# Values estimated by a neural network for real and hypothetical materials (not calculations)

According to ML-r²SCAN, amorphous Si₀.₅₈La₀.₂₈Y₀.₁₄O₁.₀₂₉N₀.₅₀₇ (remark: a learned potential made the glass) has a formation energy of -2.64 eV atom⁻¹.
According to ML-r2SCAN+D3, amorphous Ge₂₄S₇₆ (remark: a learned potential made the glass) has a formation energy of -0.18 eV atom⁻¹.
According to ML-r2SCAN+D3, amorphous Ba26Ge3Se52Te19 (remark: a learned potential made the glass) has a formation energy of -0.81 eV atom⁻¹.
At the ML-r²SCAN level, amorphous 42.3MgO-14.3Al₂O₃-24HfO₂-19.4TeO₂ (mol%) (remark: a learned potential made the glass) shows a formation energy of -2.78 eV atom⁻¹.
At the ML-r2SCAN+D3 level, amorphous As49Se21Te30 (remark: a learned potential made the glass) shows a formation energy of 0.08 eV atom⁻¹.
At the ML-r²SCAN level, amorphous Ga₀.₆₆La₀.₃₄O₀.₈₃N₀.₄₄₇ (remark: a learned potential made the glass) shows a formation energy of -2.08 eV atom⁻¹.
According to ML-r²SCAN, amorphous Ta51Y26Si23 oxynitride with 29% N (remark: a learned potential made the glass) has a formation energy of -2.54 eV atom⁻¹.
According to ML-r2SCAN+D3, amorphous Sb28Ga16Se56 (remark: a learned potential made the glass) has a formation energy of -0.34 eV atom⁻¹.
At the ML-r2SCAN+D3 level, amorphous Ga₂₆Si₁₅Ge₇Se₅₂ (remark: a learned potential made the glass) shows a formation energy of -0.38 eV atom⁻¹.
According to ML-r²SCAN, amorphous As67Ta25Ti8 oxide (remark: a learned potential made the glass) has a formation energy of -2.22 eV atom⁻¹.
At the ML-r²SCAN level, amorphous Si53Al47 oxynitride with 33% N (remark: a learned potential made the glass) shows a formation energy of -2.31 eV atom⁻¹.
At the ML-r²SCAN level, amorphous 32.5Al₂O₃-42.4TiO₂-25.2SiO₂ (mol%) (remark: a learned potential made the glass) shows a formation energy of -3.05 eV atom⁻¹.
According to ML-r²SCAN, amorphous 65.9MgO-15.6La₂O₃-18.5SiO₂ (mol%) (remark: a learned potential made the glass) has a formation energy of -3.12 eV atom⁻¹.
At the ML-r2SCAN+D3 level, amorphous Ge₄₃Sb₃₈Te₁₉ (remark: a learned potential made the glass) shows a formation energy of 0.04 eV atom⁻¹.
According to ML-r²SCAN, amorphous Si₀.₇₃Ti₀.₂₇O₁.₈₂₅N₀.₁₁₇ (remark: a learned potential made the glass) has a formation energy of -2.81 eV atom⁻¹.
At the ML-r2SCAN+D3 level, amorphous Si₁₇Se₅₀Te₃₃ (remark: a learned potential made the glass) shows a formation energy of -0.14 eV atom⁻¹.
According to ML-r²SCAN, amorphous Si60Sc33V7 oxynitride with 26% N (remark: a learned potential made the glass) has a formation energy of -2.61 eV atom⁻¹.
At the ML-r²SCAN level, amorphous As75Sc25 oxynitride with 18% N (remark: a learned potential made the glass) shows a formation energy of -1.99 eV atom⁻¹.
At the ML-r²SCAN level, amorphous Al53Sr31Si16 oxide (remark: a learned potential made the glass) shows a formation energy of -3.18 eV atom⁻¹.
At the ML-r2SCAN+D3 level, amorphous Ge₁₇Sb₅Te₆₈Se₁₀ (remark: a learned potential made the glass) shows a formation energy of 0.04 eV atom⁻¹.
According to ML-r²SCAN, amorphous Si79Ta21 oxide (remark: a learned potential made the glass) has a formation energy of -2.93 eV atom⁻¹.
At the ML-r2SCAN+D3 level, amorphous Si₂₂Se₇₈ (remark: a learned potential made the glass) shows a formation energy of -0.23 eV atom⁻¹.
At the ML-r2SCAN+D3 level, amorphous Te₄₅Ga₁₈S₃₇ (remark: a learned potential made the glass) shows a formation energy of -0.25 eV atom⁻¹.
At the ML-r²SCAN level, amorphous 57.1SiO₂-23.6Ta₂O₅-19.3La₂O₃ (mol%) (remark: a learned potential made the glass) shows a formation energy of -3.17 eV atom⁻¹.
At the ML-r²SCAN level, amorphous Si₀.₄₅Al₀.₂₇Y₀.₁₉Sc₀.₀₉O₀.₈₆₃N₀.₅₇₅ (remark: a learned potential made the glass) shows a formation energy of -2.42 eV atom⁻¹.
At the ML-r²SCAN level, amorphous Si77Ti19La4 oxynitride with 23% N (remark: a learned potential made the glass) shows a formation energy of -2.48 eV atom⁻¹.
At the ML-r²SCAN level, amorphous 59Y₂O₃-34Al₂O₃-7Sc₂O₃ (mol%) (remark: a learned potential made the glass) shows a formation energy of -3.47 eV atom⁻¹.
According to ML-r2SCAN+D3, amorphous Ga₃₄Ge₁₆S₅₀ (remark: a learned potential made the glass) has a formation energy of -0.49 eV atom⁻¹.
At the ML-r2SCAN+D3 level, amorphous As₂₄S₇₆ (remark: a learned potential made the glass) shows a formation energy of 0.00 eV atom⁻¹.
At the ML-r²SCAN level, amorphous 91.9SiO₂-5.9Y₂O₃-2.2Ta₂O₅ (mol%) (remark: a learned potential made the glass) shows a formation energy of -3.00 eV atom⁻¹.
According to ML-r²SCAN, amorphous 25Y₂O₃-42.5MgO-23.8GeO₂-8.8TiO₂ (mol%) (remark: a learned potential made the glass) has a formation energy of -3.10 eV atom⁻¹.
According to ML-r2SCAN+D3, amorphous Si22Sb11Se51S16 (remark: a learned potential made the glass) has a formation energy of -0.38 eV atom⁻¹.